We used a machine-learned model to estimate what the named method would give for every value below; these are not calculations or measurements. Some random noise has been added.

System: a pair of adjacent defects in SiGe, ordered as zinc blende (the real alloy is random) comprising Ta at a site normally held by Ge and interstitial Mn; functional: ML-estimated HSE06; pairing energy (isolated neutral defects minus neutral pair, positive if bound): 1.30 eV.
Within the ML-estimated r2SCAN approximation, the relaxed film-substrate work of separation for the Na(110)/litharge-type SnO(001) junction incorporating Al at a coverage of 0.89 ML (remark: not checked against measurements) takes the value about 0.3 J/m².
Entry for a single Sn atom replacing Ge at the junction of YPt3 and Ge(111) (remark: an idealized interface): ML-estimated r2SCAN interfacial segregation energy (energy at the preferred interface site, taking the semiconductor interior as zero) = about -0.47 eV.
The ML-estimated r2SCAN functional places the energy of segregation (dopant at the optimal interface site minus dopant in the semiconductor) for substitutional Bi at the SiGe(110) face beneath a layer of HfN (remark: an idealized interface) at -1.49 eV.
For the 1NN complex of the Cr interstitial with the Cu_Ti substitutional defect in rutile TiO2, the binding energy (cost of moving the two defects far apart, all species neutral) at the ML-estimated HSE06 level of theory is 4.57 eV.
Going by ML-estimated r2SCAN, the segregation energy (energy change on moving the dopant from inside the semiconductor to its most stable interface site) for Sb on a host lattice site at the PdSi/Ge(111) interface (remark: an idealized interface) should be about -1.2 eV.
We report the ML-estimated HSE06 neutral-pair binding energy for a pair of adjacent defects in 4H-SiC comprising the Cl interstitial and interstitial Cu as 2.26 eV.
Going by ML-estimated r2SCAN, the segregation energy per atom (most stable interface position minus a position inside the semiconductor) for the Ru/SiGe(110) interface with the S-on-Si substitution (remark: an idealized interface) should be -2.4 eV.
ML-estimated HSE06 neutral-pair binding energy (positive when the pair is more stable than its separate neutral parts) for one vanadium atom in an interstitial position as a nearest neighbour of P substituting for O in BeO (P63mc): 7.0 eV.
The impurity-modified work of separation for Sn(100) on β-silicon nitride-type Si3N4(0001) with 2.7e14 atoms/cm² of O between them (remark: this method failed its lab check), according to ML-estimated r2SCAN+rVV10, is 1.0 J/m².
ML-estimated HSE06 predicts the binding energy (energy released when two neutral defects form a neutral pair) for the first-neighbour pair formed by Nb substituting for W and the Zr-on-W substitution in monolayer WSe2 to be 0.75 eV.
For an interface holding 4.3e14 atoms/cm² of Cl between Ta(110) and WSi2(101) (molybdenum disilicide structure) (remark: not checked against measurements), we find the ML-estimated r2SCAN relaxed adhesion energy (work per area to split the interface, minimized over which surface keeps the impurity) to be 1.08 J/m2.
The ML-estimated HSE06 number for the binding energy (cost of moving the two defects far apart, all species neutral) of the nearest-neighbour pair of a substitutional Br atom and La occupying one Si site in Si (Fd-3m) is 3.43 eV.
Within the ML-estimated r2SCAN approximation, the segregation energy (final minus initial energy as the dopant leaves the semiconductor interior for the best interface site) for the Ru (hcp)/Ge(001) heterointerface hosting an extra O atom between lattice sites (remark: an idealized interface) takes the value -1.02 eV.
The value we adopt for the ML-estimated HSE06 interstitial detachment energy (cost of moving the added interstitial far from the cluster, all species neutral) of one Ni atom in an interstitial position added to a vacant site bordered by one B in substitutional positions in germanium is 3.53 eV.
